* La6Gd2Cd3Bi6Se6O18 in P42/nmc, interstitial H, in the growth that favours it most: ML-r2SCAN with HSE06 band edges (remark: further charges may be stable) formation energy with the Fermi level at midgap 0.67 eV